At the ML-r2SCAN meta-GGA level, Cd2ZnO3 in No. 36 shows a max. polar LO freq. of 526 cm^-1.
At the ML-HSE06 hybrid DFT level, GdAlV2O8 in C2/m shows a mean atomic volume of 12.5 Å³/atom.
At the ML-HSE06 hybrid DFT level, YbAgS2 in No. 166 shows a clamped-ion polarisability of 13.6 Å³ per formula unit.
According to ML-r²SCAN with HSE06 band edges, Ce on the La site in lanthanum niobate (LaNbO4) in No. 15 (remark: further charges may be stable) has an Ec − ε(+/0) of 2.72 eV.
At the ML-r²SCAN+rVV10 level, BeTlZnClF4 in P21/m shows a mdh* of 4.3 m₀.
At the ML-r2SCAN meta-GGA level, V5Mo4Rh in No. 123 shows an ε″ (interband, 3 eV) of 23.0.
At the ML-r²SCAN+rVV10 shifted to the HSE06 gap level, Cs2Rb4InGaAs4 in No. 4 shows a Δn(λ → ∞) of 0.173.
At the ML-r²SCAN+U and HSE06 level, BaMg3(AsO4)3 in No. 74 shows a max. polar LO freq. of 899 cm^-1.
At the ML-r2SCAN meta-GGA level, CuBe4 in No. 87 shows an ε″ (interband, 1.5 eV) of 13.2.
At the ML-r2SCAN meta-GGA level, As4Pt11ZnSe2 in No. 123 shows an E_coh of 4.82 eV/atom.
At the ML-r²SCAN shifted to the HSE06 gap level, Bi4MoTeO12 in No. 4 shows a V-number of 17.7.
According to ML-r2SCAN meta-GGA, GdSc4Ir12Zn2Sn2 in No. 139 has an E_coh of 6.10 eV/atom.
According to ML-r2SCAN meta-GGA, Y8Cu3Si8SnRh3 in No. 164 has a lateral contraction ratio ν of 0.257.
According to ML-r2SCAN meta-GGA, Li2ScZn2Ga4Ag in No. 166 has a R at λ = 633 nm of 60.2 %.
According to ML-r²SCAN+rVV10, strontium lutetium oxide (SrLu2O4) in No. 166 has a modulus of elasticity of 168 GPa.
According to ML-r2SCAN meta-GGA, Ba2Pd4SnSb3 in No. 115 has a bandwidth of hyperbolic dispersion of 0.000 eV.
At the ML-r2SCAN meta-GGA level, Y2GaGe in No. 11 shows an ε″ (interband, 2 eV) of 12.5.
According to ML-r2SCAN meta-GGA, Ca4Si7SbPt4Au4 in No. 146 has a R at λ = 633 nm of 51.1 %.
At the ML-r2SCAN meta-GGA level, Sc2VAl3 in R-3m shows an ε″ (interband, 0.75 eV) of 31.9.
According to ML-r²SCAN+rVV10, Ba2AgAs in Fm-3m has a modulus of elasticity of 56 GPa.
At the ML-r2SCAN meta-GGA level, La19Cu7Ge3Pt2 in No. 147 shows a CIELAB lightness L* of 79.6.
At the ML-r2SCAN meta-GGA level, ZnSi4N in No. 191 shows a binding energy per atom relative to free atoms (SOC included) of 4.27 eV/atom.
According to ML-r2SCAN meta-GGA, Sb2TeSe2 in R-3m has a mean atomic volume of 29.9 Å³/atom.
At the ML-r2SCAN meta-GGA level, K2RbPaFe2F14 in I-4m2 shows a maximum phonon wavenumber of 624 cm^-1.
At the ML-r²SCAN with HSE06 band edges level, a native O interstitial in Sr5Si3O11 in No. 2 (in the growth environment that most promotes this defect) (remark: further charges may be stable) shows a formation energy E_f of the defect with charge 0 for a Fermi level at the top of the valence band of 1.96 eV.
At the ML-r2SCAN meta-GGA level, Mg3ZnO4 in No. 31 (T/K = 300) shows a median lifetime of heat-carrying phonons of 27.1 ps.
According to ML-r2SCAN meta-GGA, Hf5Sb in No. 65 has a B of 112 GPa.
At the ML-r²SCAN+rVV10 level, BaHfSeS2 in No. 19 shows a universal anisotropy index (5G_V/GR + KV/KR − 6) of 0.53.
According to ML-r2SCAN meta-GGA, TaPd2Pt3 in No. 123 has an ε″ (interband, 1.25 eV) of 43.2.
At the ML-r2SCAN meta-GGA level, BaMg9Ga3 in No. 12 shows an average sound velocity of 3.27 km s⁻¹.
According to ML-r2SCAN meta-GGA, Ag2CaGd3Ru2O12 in No. 1 has a FM stabilisation energy against the most favourable competing order of -10 meV per magnetic atom.
At the ML-r²SCAN shifted to the HSE06 gap level, Rb2NaAgF6 in No. 225 shows a refractive index n (λ → ∞) of 1.64.